These calculated values have been blurred a little, so none is exact.

The predicted E_bind for P_In^0 + Se_P^+1 → (P_In–Se_P)^+1 (energy cost of separating the pair) for Se replacing P adjacent to a P-on-In antisite defect in InP, using approximate r2SCAN, is about 0.53 eV.
The short answer is that the approximate r2SCAN+rVV10 with HSE06 band edges valence band offset Ev(HfS2) − Ev(PbI2) for a PbI2/HfS2 van der Waals heterostructure (remark: this method failed a lab check: barrier for holes) is -0.11 eV.
Approximate r2SCAN puts the barrier to migration along the (0 0 1) plane for Br diffusing interstitially in ZnO (q=+1) (remark: In r2SCAN a form with the displaced host atom further from the guest, or the host further rearranged, lies up to 0.2 eV below the lowest compact form) at 0.76 eV.
Note on the GaAs/Ge(110) interface: valence band offset Ev(GaAs) − Ev(Ge) with approximate HSE06 is -0.4 eV.
For O on As's site next to Si on Ga's site in zinc-blende GaAs (F-43m) (remark: O_As–Si_Ga(-2) has rearranged away from the named sites), the metastable E_CBM - E(-2/-1) at the approximate HSE06 level of theory is about 0.95 eV.
For a system consisting of Sr replacing Hf adjacent to Sr replacing Hf in HfO2 (Pca21) (remark: the host may rearrange around Sr_Hf–Sr_Hf(+2)), the approximate HSE06 E_CBM - E(0/+2) is 5.6 eV.
We report the approximate HSE06 E_bind for C_O^-2 + Y_Hf^-1 → (C_O–Y_Hf)^-3 (energy cost of separating the pair) for Y replacing Hf adjacent to C replacing O in o-HfO2 (Pca21) as -1.0 eV.
Density functional theory with approximate HSE06 puts the highest saddle-point energy for solute jumps for vacancy-mediated O diffusion on the Si sublattice in 3C-SiC (q=0, unpaired electrons: 2) (remark: The search reached its limit of time before it had tried every likely hop, so a lower path is likelier than usual; In r2SCAN the search met a form with two or more host atoms on other elements' sites, 4.7 eV under the path's top; The r2SCAN search in 128 sites also met a path whose top is at only about 6.1 eV; If the spin changes on the way, to 0 unpaired electrons, the barrier in r2SCAN could be as low as 4.90 eV, or lower if opposite spins part; If the spin changes on the way, to 0 unpaired electrons, the barrier in HSE06 could be as low as 5.23 eV, or lower if opposite spins part; In r2SCAN, in the smaller cell, this record's own spin lies at only 5.03 eV at the highest saddle of the path with 0 unpaired electrons) at about 7.0 eV.
For reference, the approximate r2SCAN+rVV10 with HSE06 band edges valence band offset Ev(WTeS) − Ev(PtSe2) for PtSe2 on WTeS (remark: this method failed a lab check: barrier for holes) is about 0.5 eV.
If you need the metastable E(+3/+4) - E_VBM for the Ga self-interstitial adjacent to N replacing O in monoclinic Ga2O3 (remark: N_O–Ga_i(+4) may not be converged), approximate HSE06 gives about 0.93 eV.
The value we adopt for the approximate HSE06 substitutional impurity energy in the second atomic plane of germanium, referenced to the principal interface site of silicon occupying the germanium site at the interface of GaAs grown on (110)-oriented germanium (1.46×10¹⁴ per cm²) is 0.03 eV.
The approximate HSE06 prediction for the E_bind for V_Al^0 + H_i^+1 → (V_Al–H_i)^+1 (energy cost of separating the pair) of a H interstitial defect adjacent to an Al monovacancy in rhombohedral perovskite LaAlO3 (remark: the host may rearrange around v_Al–H_i(+1)) is 1.9 eV.
We report the approximate r2SCAN+rVV10 with HSE06 band edges valence band offset Ev(BiClTe) − Ev(ZrNCl) for a ZrNCl/BiClTe van der Waals heterostructure (remark: this method failed a lab check: barrier for holes) as 1.2 eV.
Here the ΔE_seg per defect for the Ir Σ5(210) STGB with S_Ir at the loose site is given by approximate r2SCAN (VASP, on a learned potential's structure, cutoff ev: 450, mesh ang: 32) as about -2.31 eV.
